About these data: all values are estimated by a machine-learned model of the named method and are neither calculated nor measured. Some random noise has been added.

For Mo (110) bonded to TaN-terminated ε-Fe2N-structured Ta2N (11-21) with magnesium impurities at 1.3e15 cm⁻² in between (remark: this method has passed no lab check, and failed one on pairs that react), the relaxed separation work at the estimated r2SCAN+rVV10 level of theory is 2.8 J/m2.
The table lists the estimated hybrid DFT (HSE06) binding energy (positive if they attract) (between neutral defects) for Fe replacing Si paired with Sn replacing N (Fe_{Si}–Sn_{N}) in sinoite (disilicon dinitride oxide) as 4.3 eV.
We consider the (Li_i + Nb_Ge) complex in α-Ge, for which the estimated hybrid DFT (HSE06) binding energy (positive if they attract) (between neutral defects) is 0.8 eV.
We consider a complex of substitutional lanthanum on the gallium site and zirconium in an interstitial position in zinc-blende GaP (F-43m), for which the estimated hybrid DFT (HSE06) binding energy of the complex (positive = bound) for neutral pair from neutral constituents is 1.1 eV.
If you need the total cluster binding energy for a single Bi3NV defect in Si (silicon) (remark: all defects neutral), estimated hybrid DFT (HSE06) gives 7.59 eV.
Our estimated DFT (r2SCAN) estimate of the segregation energy per dopant atom for an interface between Sc and Si (100) containing aluminum on the Si sublattice (remark: an idealized interface) is about -1.5 eV.
